Rough figures, taken from calculations and perturbed at random.

The approximate r²SCAN with HSE06 band edges E_c − E_F at the interface for the ZrSi2/Si(110) contact (remark: this method failed its lab check) is 0.50 eV.
The approximate dielectric-dependent hybrid + spin-orbit coupling prediction for the conduction band offset (β-In0.25Ga1.75O3 relative to β-Al1.25In0.25Ga0.5O3) of the interface of β-Al1.25In0.25Ga0.5O3 with β-(In0.125Ga0.875)2O3, (−201) orientation, at the in-plane lattice constant of β-Ga2O3 is -0.85 eV.
The approximate hybrid DFT (HSE06) functional places the (2-/1-) thermodynamic transition level below the conduction band edge for an Al–F defect pair (Al_Si–F_i) in quartz (silica) (P3221) (remark: Al_Si–F_i can rearrange into a lower defect) at 4.1 eV.
We report the approximate DFT (r2SCAN) interface segregation energy E_seg with respect to bulk Si for sulfur occupying germanium or silicon sites at the interface of silicon grown on (001)-oriented Si0.75Ge0.25 (1.66×10¹⁴ per cm²) (remark: the alloy is an ordered stand-in) as 0.0 eV.
Estimated interface separation energy for a cubic SrPd2(110)/cubic TaC(100) junction (approximate r²SCAN+rVV10): about 2.2 J/m2.
Method: approximate DFT (r2SCAN); property: free energy of solute segregation to grain boundaries; structure: Mn in W at 400 K; value: -1.1 eV.
Estimated ΔE_m for 3D migration for interstitial K (K_i) diffusion in zinc-blende gallium phosphide (q = +1) (approximate DFT (r2SCAN)): 1.08 eV.
Approximate hybrid DFT (HSE06) puts the (4-/3-) thermodynamic transition level above the valence band edge for a Mg–Si defect pair (Mg_Hf–Si_Hf) in ferroelectric orthorhombic hafnium oxide (remark: some electrons of Mg_Hf–Si_Hf(-4) may be the host's own; Mg_Hf–Si_Hf(-4) may not be converged) at about 5.91 eV.
If you need the binding energy of the complex for neutral pair from neutral constituents (positive means attraction) for a F–Y defect pair (F_O–Y_Hf) in HfSiO4 (hafnium silicate) (I41/amd), approximate hybrid DFT (HSE06) gives about 6.58 eV.
Result for ZrSeS/GeSe bilayer (remark: unreliable, as it has next to no gap; this method failed a lab check: barrier for holes), approximate r²SCAN+rVV10 with HSE06 band edges level, valence band offset (GeSe relative to ZrSeS): about 1.1 eV.
The approximate DFT (r2SCAN) data give the solute-vacancy binding energy (positive = attractive) for diffusion of Rh-site Ag via Rh vacancies in fcc rhodium as about 0.1 eV.
With exchange and correlation described by approximate DFT (r2SCAN), the ΔE_seg (GaP bulk → interface) for the Li interstitial at the interface between GaP and the Si(001) substrate (0.84×10¹⁴ per cm²) is -0.37 eV.
Property: E(dopant in AlN) − E(dopant in GaN); system: As in place of N at the interface of AlN on GaN(0001) (2.85×10¹⁴ per cm²); approximate DFT (r2SCAN) value: about 1.64 eV.
Note on the Si0.5Ge0.5/Ge(001) heterojunction with an interfacial Ge or Si atom replaced by Se (1.55×10¹⁴ per cm²) (remark: the alloy is an ordered stand-in): energy for Ge-site substitution in the second atomic layer of Ge with respect to the main interfacial site with approximate DFT (r2SCAN) is 0.18 eV.
The table lists the approximate DFT (r2SCAN) E_seg,min for the Tc impurity in W at T = 400 K as about -0.84 eV.
